Crystal  Functional  Remark  Result
AlAs0.375P0.625/In0.6875Al0.1875Ga0.125As0.5P0.5 interface, strained to In0.1875Al0.8125P (001)  ML-HSE06 + SOC  this method failed a lab check  VBM of AlAs0.375P0.625 relative to In0.6875Al0.1875Ga0.125As0.5P0.5 -0.77 eV
Al0.25Ga0.75N/Mg0.1875Zn0.8125O interface, strained to In0.25Ga0.75N (0001)  ML-HSE06 + SOC  this method failed a lab check  VBM of Al0.25Ga0.75N relative to Mg0.1875Zn0.8125O 0.07 eV
In0.4375Al0.4375Ga0.125P/In0.5625Ga0.4375As interface, strained to GaAs (001)  ML-HSE06 + SOC  this method failed a lab check  VBM of In0.4375Al0.4375Ga0.125P relative to In0.5625Ga0.4375As -0.91 eV
Al0.5Ga0.5Sb/In0.125Ga0.875Sb on InAs0.9375Sb0.0625(110)  ML-HSE06 + SOC  this method failed a lab check  VBM of Al0.5Ga0.5Sb relative to In0.125Ga0.875Sb -0.27 eV
InP/In0.4375Al0.5625As0.8125Sb0.1875 on InP(110)  ML-HSE06 + SOC  this method failed a lab check  VBM of InP relative to In0.4375Al0.5625As0.8125Sb0.1875 -0.45 eV
In0.875Ga0.125As/In0.4375Al0.5625As0.125Sb0.875 interface, strained to InP (110)  ML-HSE06 + SOC  this method failed a lab check  VBM of In0.875Ga0.125As relative to In0.4375Al0.5625As0.125Sb0.875 -0.59 eV
Zn0.125Cd0.5Mg0.375S0.4375Se0.5625/CdS0.8125Se0.1875 interface, strained to InP (110)  ML-HSE06 + SOC  this method failed a lab check  VBM of Zn0.125Cd0.5Mg0.375S0.4375Se0.5625 relative to CdS0.8125Se0.1875 -0.08 eV
In0.0625Al0.9375Sb/MgSe0.625Te0.375 interface, strained to InP (001)  ML-HSE06 + SOC  this method failed a lab check  VBM of In0.0625Al0.9375Sb relative to MgSe0.625Te0.375 1.64 eV